Estimated by a model fitted to DFT

Q: What does surrogate r²SCAN+rVV10 give for tetragonal Pd4S (110) with a cubic Laves phase ZrW2 (110) overlayer?
A: The work of separation (WoS) is 5.49 J/m2.

Q: What does surrogate r²SCAN+rVV10 give for orthorhombic NiSi (111) with a tetragonal NbP (101) overlayer?
A: The work of separation (WoS) is 3.74 J/m2.

Task: estimate the surrogate r²SCAN+rVV10 result for monoclinic HfZrO4 (001) [ferroelectric hafnia (100)] with a tetragonal Nb4N5 (001) overlayer (remark: this method failed a lab check: work of separation).
Answer: work of separation (WoS) 2.22 J/m2

Task: estimate the surrogate r²SCAN+rVV10 result for the BeO (11−20)/Ce (001) interface (remark: this method failed a lab check: a work of adhesion's change between two substrates).
Answer: interfacial cleavage energy 1.27 J/m2

Task: estimate the surrogate r²SCAN+rVV10 result for cubic LuNiSb (110) with a hexagonal Zn (0001) overlayer (remark: this method failed a lab check: work of separation).
Answer: work of separation (WoS) 1.63 J/m2

Q: What does surrogate r²SCAN+rVV10 give for 1T-PdTe2 (0001) with a perovskite Ti3AlN (111) overlayer?
A: The work of separation (WoS) is 2.35 J/m2.

Task: estimate the surrogate r²SCAN+rVV10 result for half-Heusler VFeSb (110) with an orthorhombic Ni3B (010) overlayer (remark: this method failed a lab check: work of separation).
Answer: work of separation (WoS) 4 J/m2

Task: estimate the surrogate r²SCAN+rVV10 result for NiAl(110) on IrO2(100) (rutile structure) (remark: this method has passed no lab check, and failed one on pairs that react).
Answer: interfacial cleavage energy 3.32 J/m2

Q: What does surrogate r²SCAN+rVV10 give for the IrO2 (110)/Zr (0001) interface (remark: this method has passed no lab check, and failed one on pairs that react)?
A: The interfacial cleavage energy is 6.06 J/m2.

Q: What does surrogate r²SCAN+rVV10 give for rock-salt TbAs (100) with a monoclinic Ni3Sn4 (001) overlayer?
A: The work of separation (WoS) is 1.33 J/m2.

Q: What does surrogate r²SCAN+rVV10 give for fluorite-type PrH2 (111) with a trigonal TiTe2 (0001) overlayer?
A: The work of separation (WoS) is 1.4 J/m2.

Q: What does surrogate r²SCAN+rVV10 give for cubic KBr (100) with a tetragonal V3B2 (100) overlayer (remark: this method failed a lab check: work of separation)?
A: The work of separation (WoS) is 0.79 J/m2.

Task: estimate the surrogate r²SCAN+rVV10 result for B2 TiRe (110) with a tetragonal TaTe4 (100) overlayer.
Answer: work of separation (WoS) 2.3 J/m2

Task: estimate the surrogate r²SCAN+rVV10 result for L21 Co2FeAl (111) with a hcp Os (0001) overlayer.
Answer: work of separation (WoS) 4.82 J/m2

Task: estimate the surrogate r²SCAN+rVV10 result for R-3 ZnTiO3(0001) on R-3m RbSmSe2(0001).
Answer: work of separation (WoS) 0.47 J/m2

Q: What does surrogate r²SCAN+rVV10 give for Fm-3m ThN(111) on Pm-3m TbHg(110)?
A: The work of separation (WoS) is 2.47 J/m2.

Task: estimate the surrogate r²SCAN+rVV10 result for rhombohedral CuAlO2 (11-20) with a hexagonal Zr (0001) overlayer (remark: this method failed a lab check: work of separation).
Answer: work of separation (WoS) 2.24 J/m2

Q: What does surrogate r²SCAN+rVV10 give for CsCl-type TbZn (100) with a cubic ZrRu (100) overlayer?
A: The work of separation (WoS) is 4.15 J/m2.

Q: What does surrogate r²SCAN+rVV10 give for Hf(0001) on Mg-ended MgB2(0001) (aluminium diboride structure) (remark: this method has passed no lab check, and failed one on pairs that react)?
A: The interfacial cleavage energy is 2.7 J/m2.

Task: estimate the surrogate r²SCAN+rVV10 result for cubic ZnSe (110) with a hexagonal NbN (10-11) overlayer (remark: this method failed a lab check: work of separation).
Answer: work of separation (WoS) 2.12 J/m2

Task: estimate the surrogate r²SCAN+rVV10 result for orthorhombic LaGaO3 (110) with a monoclinic Pd5B2 (100) overlayer (remark: this method failed a lab check: work of separation).
Answer: work of separation (WoS) 1.28 J/m2

Q: What does surrogate r²SCAN+rVV10 give for the Bi2O3 (010)/Ga (010) interface (remark: this method failed a lab check: a work of adhesion's change between two substrates)?
A: The interfacial cleavage energy is 0.88 J/m2.

Task: estimate the surrogate r²SCAN+rVV10 result for tetragonal Ca4As2O (001) with a cubic Lu2Ti2O7 (100) overlayer.
Answer: work of separation (WoS) 1 J/m2

Task: estimate the surrogate r²SCAN+rVV10 result for Pm-3m CsAu(110) on F-43m LiZnN(110).
Answer: work of separation (WoS) 0.75 J/m2

Task: estimate the surrogate r²SCAN+rVV10 result for rhombohedral La4Ti3O12 (0001) with a hexagonal WC (11-20) overlayer (remark: this method failed a lab check: work of separation).
Answer: work of separation (WoS) 2.42 J/m2

Q: What does surrogate r²SCAN+rVV10 give for Im-3m W(111) on Pnnm NiSb2(110)?
A: The work of separation (WoS) is 3.67 J/m2.

Q: What does surrogate r²SCAN+rVV10 give for orthorhombic Cu2GeTe3 (010) with a monoclinic Co2Al9 (001) overlayer?
A: The work of separation (WoS) is 1.25 J/m2.

Q: What does surrogate r²SCAN+rVV10 give for triclinic HfZrO4 (001) [baddeleyite (001)] with a B2 ErMg (100) overlayer (remark: this method failed a lab check: work of separation)?
A: The work of separation (WoS) is 3.08 J/m2.

Q: What does surrogate r²SCAN+rVV10 give for Cmce FeSi2(010) on Fm-3m KH(100)?
A: The work of separation (WoS) is 0.96 J/m2.

Q: What does surrogate r²SCAN+rVV10 give for cubic InP (111)B with a hexagonal PdTe (0001) overlayer (remark: this method failed a lab check: work of separation)?
A: The work of separation (WoS) is 1.87 J/m2.

Q: What does surrogate r²SCAN+rVV10 give for trigonal TiS2 (0001) with a D03 LaMg3 (111) overlayer (remark: this method failed a lab check: work of separation)?
A: The work of separation (WoS) is 2.07 J/m2.

Task: estimate the surrogate r²SCAN+rVV10 result for fcc Pt (111) with a δ-Ni2Si (100) overlayer.
Answer: work of separation (WoS) 4.18 J/m2